Estimates, from a fitted model

Columns: ML-estimated c-axis lattice constant [nm]; ML-estimated bulk modulus [GPa]; ML-estimated total thermal conductivity [W/(m K)]
Sr2B2AsH3F18 (P6_3/mmc) | 1.044, 22.9, 1.1
Ho3InFeS7 (P63) | 0.634, 69, 1.1
NaNb4 (I4/mmm) | 0.997, 107, 24
Al6NiTe2 (P-62m) | 0.729, 66, 21
Al0.4Er1.6SeO2 (P-3m1) | 0.773, 123, 4.2
Ba2EuSi2 (I4/mmm) | 1.243, 32.0, 1.3
CsKPdC2 (P-3m1) | 0.539, 30.2, 2.2
ZnGe2O4 (I-4) | 1.012, 92, 3.4
Gd2Co2F (P6_3/mmc) | 0.870, 79, 6.9
SnSbSe3 (R-3) | 2.334, 38.3, 0.8
Er2CdSi2 (P4/mbm) | 0.3984, 89, 16
CuAl0.9Cr0.1O2 (R-3m) | 1.793, 189, 5.8
SmMgNi (P-62m) | 0.3865, 57, 14
Cs4SrGe3S9 (R3) | 1.274, 19.2, 0.56
SrCoSi (P4/nmm) | 0.827, 33.8, 20
Nb3Cd (P4/mmm) | 0.791, 149, 20
KSrBe2Au2O6F (P6_3/m) | 0.864, 65, 2.1
Gd2Al4FeSi2 (I4/mmm) | 1.735, 91, 14
SrTiGe3 (P6_3/mmc) | 0.747, 71, 10
Dy3NdWO9 (P3) | 0.788, 150, 1.4
PrHfGa (P6/mmm) | 0.802, 75, 3.6
Ga2Sb (P6_3/mmc) | 0.819, 53, 30
CaRu4Al8 (I4/mmm) | 0.759, 142, 14
BaH2Mg2Cl3O2 (I4_1/acd) | 1.483, 41.2, 1.6